Surrogate-model predictions

compound  functional  remark  work of separation W_sep [J m-2]
tetragonal Sn(100) grown on orthorhombic CrB(010)  estimated r2SCAN+rVV10  -  3.21
Au(001) on top of V2O5(001) (shcherbinaite structure)  estimated r2SCAN+rVV10  this method failed a lab check: a work of adhesion's change between two substrates  0.59
tetragonal Hf2Ge(101) grown on orthorhombic RuB2(110)  estimated r2SCAN+rVV10  -  3.53
rock-salt NiO(100) grown on rock-salt LiI(100)  estimated r2SCAN+rVV10  -  0.41
P6/mmm YCo5(10-10) on P6322 Ni3N(10-11)  estimated r2SCAN+rVV10  -  4.09
orthorhombic Sr2Nb2O7(010) grown on tetragonal ZnF2(100)  estimated r2SCAN+rVV10  -  0.76
orthorhombic Ti9Se2(100) grown on tetragonal TaAs(103)  estimated r2SCAN+rVV10  -  3.81
bcc Li(110) grown on η′-Cu6Sn5(100)  estimated r2SCAN+rVV10  -  1.92